# Predictions of a model fitted to DFT for materials that may not exist (not first-principles results)

ML-r2SCAN meta-GGA predicts that BaCu6Ga12 in R-3m has a −ε′/ε″ (633 nm) of 0.62.

ML-r2SCAN meta-GGA predicts that Al₂Ga₂₄W₄Au₃ intermetallic in #216 has a −ε′/ε″ (633 nm) of 0.00.

ML-r2SCAN meta-GGA gives Ba5AlIn3Sn3Pd in P-6m2 a −ε′/ε″ (633 nm) of 0.05.

ML-r2SCAN meta-GGA predicts that CaMg₅ intermetallic in #191 has a −ε′/ε″ (633 nm) of 1.47.

ML-r2SCAN meta-GGA predicts that Ti₃Co₄Al intermetallic in #123 has a −ε′/ε″ (633 nm) of 0.01.

ML-r2SCAN meta-GGA gives Ag8AuZn2 in C2/m a −ε′/ε″ (633 nm) of 5.20.

ML-r2SCAN+rVV10 gives the calcium silver selenide Ca₄Ag₃Se₈ in #115 a −ε′/ε″ (633 nm) of 0.80.

ML-r2SCAN meta-GGA predicts that PdZn intermetallic in #221 has a −ε′/ε″ (633 nm) of 0.81.

ML-r2SCAN meta-GGA predicts that Ag₆CaSn intermetallic in #2 has a −ε′/ε″ (633 nm) of 1.00.

ML-r2SCAN meta-GGA gives Sc₃Ru₂In intermetallic in #123 a −ε′/ε″ (633 nm) of 0.00.

ML-r2SCAN meta-GGA gives Pt₉AgSn₂ intermetallic in #123 a −ε′/ε″ (633 nm) of 0.15.

ML-r2SCAN meta-GGA gives WNi₅Ag₂ intermetallic in #139 a −ε′/ε″ (633 nm) of 0.22.

ML-r2SCAN meta-GGA gives Zr₃Mg₃Ag₂Al intermetallic in #189 a −ε′/ε″ (633 nm) of 0.27.

ML-r2SCAN meta-GGA gives RuPb3 in Pm-3m a −ε′/ε″ (633 nm) of 0.10.

ML-r2SCAN meta-GGA gives LiZrGa₂ intermetallic in #123 a −ε′/ε″ (633 nm) of 0.00.

ML-r2SCAN meta-GGA gives Y₃Rh₇Sc₂ intermetallic in #166 a −ε′/ε″ (633 nm) of 0.25.

ML-r2SCAN meta-GGA predicts that Fe₂SnPt₃ intermetallic in #65 has a −ε′/ε″ (633 nm) of 0.09.

ML-r2SCAN meta-GGA predicts that La6V5In2Rh3 in Fm-3m has a −ε′/ε″ (633 nm) of 0.11.

ML-r2SCAN+rVV10 gives TaC2 in R3m a −ε′/ε″ (633 nm) of 0.04.

ML-r2SCAN meta-GGA predicts that Ba₄Sc₄Al₃Tc intermetallic in #160 has a −ε′/ε″ (633 nm) of 0.05.

ML-r2SCAN meta-GGA predicts that V6SiTc2Mo3 in Pmma has a −ε′/ε″ (633 nm) of 0.03.

ML-r2SCAN meta-GGA gives the barium indium germanide Ba₂In₅Ge₃ in #115 a −ε′/ε″ (633 nm) of 0.12.

ML-r2SCAN meta-GGA gives Ca8Pt2Si in Cm a −ε′/ε″ (633 nm) of 0.38.

ML-r2SCAN meta-GGA predicts that Sn₃Cu₅MgGe₈P₁₅ in #139 has a −ε′/ε″ (633 nm) of 0.03.

ML-r2SCAN meta-GGA gives Sr₂AuGa₄Ba₃ intermetallic in #115 a −ε′/ε″ (633 nm) of 0.21.

ML-r2SCAN meta-GGA gives Pd₆Si₂Sb in #189 a −ε′/ε″ (633 nm) of 0.04.

ML-r2SCAN meta-GGA predicts that Ba2BeAu4Zn3 in P-4m2 has a −ε′/ε″ (633 nm) of 0.56.

ML-r2SCAN meta-GGA gives YbAgCa in P63/mmc a −ε′/ε″ (633 nm) of 1.02.

ML-r2SCAN meta-GGA predicts that Zr₄NiV intermetallic in #97 has a −ε′/ε″ (633 nm) of 0.26.

ML-r2SCAN meta-GGA predicts that BaAg₄Al₉ intermetallic in #140 has a −ε′/ε″ (633 nm) of 0.58.

ML-r2SCAN meta-GGA predicts that MnCoAl₂ intermetallic in #63 has a −ε′/ε″ (633 nm) of 0.05.

ML-r2SCAN+rVV10 predicts that LaAlPt₂ intermetallic in #123 has a −ε′/ε″ (633 nm) of 0.24.